Values estimated by a neural network for real and hypothetical materials (not simulated directly):

[ML-r2SCAN] Y2(SO4)3 (C2/c), at 300 K: lattice thermal conductivity κ_pure of isotopically pure material = 1.37 W/m·K
[ML-r2SCAN] crystalline Ti3Zr gate electrode on a-ZrO2 (remark: a learned potential made the glass; this method failed a lab check): effective work function of the metal on the dielectric = 3.56 eV
[ML-r2SCAN] CsDyMo2O8 (P2/c): modulus of elasticity in shear = 18.1 GPa
[ML-r2SCAN+rVV10] cubic PmPo (100) covered by body-centered cubic Li (110) (remark: this method failed a lab check): work of separation per unit area = 0.85 J m⁻²
[ML-r2SCAN+rVV10] RbY3Hf2O9 (P21/m), (001) surface: surface energy = 0.94 J m⁻²
[ML-r2SCAN+rVV10] hafnium sulfate (Pnma) (remark: without LO-TO splitting): maximum zone-center phonon frequency (no LO-TO splitting) = 1353 1/cm
[ML-r2SCAN] Zr/GaAs (100) metal-semiconductor junction: specific interface energy γ_i = -1.73 J m⁻²
[ML-r2SCAN+rVV10] amorphous As25Li22Fe53 (remark: a learned potential made the glass): Young's modulus (Y) = 81 GPa
[ML-r2SCAN+rVV10] B11H9FNa2O3 (P-1): electron band mass = 2.60 m_e
[ML-r2SCAN+rVV10] amorphous La56Si27Zr11Cr6 oxide (remark: a learned potential made the glass): ΔE_f = -3.52 eV/atom
[ML-r2SCAN] Cr3MnAl2 (P4mm): ħω_p = 2.25 eV
[ML-r2SCAN] SrGe4P6 (C2/c), (111) surface, from the bulk band edges: ionization potential (IP) = 4.68 eV
[ML-r2SCAN on a learned potential's paths] fcc platinum, Pt_i diffusion, path: the easiest: barrier height for migration = 0.68 eV
[ML-r2SCAN] Pb-doped Ru at 600 K: grain boundary segregation free energy = -1.01 eV
[ML-r2SCAN] Re-doped Ni at 900 K: grain boundary segregation free energy = -0.16 eV
[ML-r2SCAN+rVV10] HfO2-doped TeO2 glass (15 mol% HfO2) (remark: a learned potential made the glass): Young's modulus (Y) = 51.2 GPa
[ML-r2SCAN+rVV10] H24C26S3N4O6 (R-3m): electron band mass = 8.8 m_e
[ML-r2SCANh] ordered BeSn0.5Si0.5N2 (I-4): ε(0) = 9.6
[ML-r2SCAN] CuRu3O8(001) slab (P21/c), from the bulk band edges: ionization potential (IP) = 6.09 eV
[ML-r2SCAN+rVV10] V (110)/Sb2Te3 monolayer contact: rigid work of separation = 3.90 J m⁻²
[an ML model of a dielectric-dependent hybrid with spin–orbit coupling] LaYO3/LaScO3 heterostructure on a (001) K0.5Ag0.5Ta0.5Nb0.5O3 substrate (remark: this method failed a lab check): valence-band offset (LaYO3 minus LaScO3) = -0.08 eV
[ML-r2SCAN+rVV10] monolayer SnS2 on Sb(01-12): rigid work of separation = 0.34 J m⁻²
[ML-HSE06] K3Pb2PaO6 (P-3m1), (0001) surface, from the bulk band edges: ionization potential (IP) = 3.88 eV
[ML-HSE06] As43S28Si13Ge12Se4 glass (remark: a learned potential made the glass): estimated gap without tail states = 2.08 eV
[an ML model of the study of a defect (r2SCAN, against HSE06's band edges, with one trapped carrier's self-interaction removed)] CaSnO3 (Pnma), Nd on Sn's site (remark: further charges may be stable): energy of formation of the defect with the Fermi energy at the gap centre, in the growth limit that favours it = 2.03 eV
[ML-r2SCAN] (Yb,Ga)O_x-inserted amorphous SiO2/HfO2 (inserted cations: 75% Yb, 25% Ga) (remark: a learned potential made the glass; this method failed a lab check; the HfO2 is largely crystalline): threshold voltage shift ΔV_th = -0.182 V
[ML-r2SCAN] C9H7NaO7 (P-1): high-frequency dielectric constant = 2.68
[ML-r2SCAN] SrHf2ZnN2O3 (R-3m): hole effective mass = 0.90 m_e
[ML-HSE06] Li7TaO6 (R3), Ti on Ta's site (remark: further charges may be stable): transition level ε(0/-1) measured from the VBM = 1.27 eV
[ML-PBEsol] Mg6PdCu (I4/mmm): bulk modulus B_0 = 55 GPa
[ML-r2SCAN] La2Ti15Ge2 (R-3m): heat of formation = -0.11 eV/atom
[ML-r2SCAN] LiAg2Y3Cl12(11-20) slab (P3): surface energy = 0.22 J m⁻²